Machine-learning estimates, not calculations

orthorhombic PtSi(101) grown on hexagonal CdSe(10-10) by ML-predicted r2SCAN+rVV10 (remark: this method failed a lab check: work of separation) → interfacial work of separation 1 J/m2
P4/mbm Nb3B2(110) on Fm-3m NaCl(110) by ML-predicted r2SCAN+rVV10 (remark: this method failed a lab check: work of separation) → interfacial work of separation 0.79 J/m2
Pm-3m TiRe(110) on Pbam Ti9Se2(010) by ML-predicted r2SCAN+rVV10 → interfacial work of separation 3.64 J/m2
face-centered cubic Al(111) grown on trigonal TiSe2(0001) by ML-predicted r2SCAN+rVV10 → interfacial work of separation 0.78 J/m2
monoclinic NbSe3(001) grown on tetragonal ZrSiSe(001) by ML-predicted r2SCAN+rVV10 → interfacial work of separation 0.31 J/m2
body-centered tetragonal Pa(101) grown on defect chalcopyrite ZnIn2Te4(001) by ML-predicted r2SCAN+rVV10 (remark: this method failed a lab check: work of separation) → interfacial work of separation 2.31 J/m2
body-centered cubic Li(100) grown on polar orthorhombic ZrO2(110) by ML-predicted r2SCAN+rVV10 (remark: this method failed a lab check: work of separation) → interfacial work of separation 1.61 J/m2
GaSe(0001) (P63/mmc) grown on orthorhombic Sr2SnS4(010) by ML-predicted r2SCAN+rVV10 → interfacial work of separation 0.25 J/m2
fluorite-type PtIn2(111) grown on AlB2-type ThNi2(0001) by ML-predicted r2SCAN+rVV10 → interfacial work of separation 2.56 J/m2
cubic BaMoO3(111) grown on SiO2(101) (P41212) by ML-predicted r2SCAN+rVV10 (remark: this method failed a lab check: work of separation) → interfacial work of separation 2.95 J/m2
Ce(111) on InTaO4(−111) (wolframite structure) by ML-predicted r2SCAN+rVV10 (remark: this method failed a lab check: a work of adhesion's change between two substrates) → interfacial work of separation 2.74 J/m2
Cmcm Zr3AlN(001) on Im-3m Li(110) by ML-predicted r2SCAN+rVV10 → interfacial work of separation 1.8 J/m2
body-centered cubic Ta(110) grown on rutile-type IrO2(100) by ML-predicted r2SCAN+rVV10 → interfacial work of separation 5.55 J/m2
orthorhombic Ba2PdF6(100) grown on skutterudite IrAs3(100) by ML-predicted r2SCAN+rVV10 → interfacial work of separation 0.49 J/m2
hexagonal Cd(10-10) grown on cubic LaSe(100) by ML-predicted r2SCAN+rVV10 → interfacial work of separation 1.05 J/m2
orthorhombic Ru2Si(010) grown on tetragonal Ti3Ge(110) by ML-predicted r2SCAN+rVV10 → interfacial work of separation 4.06 J/m2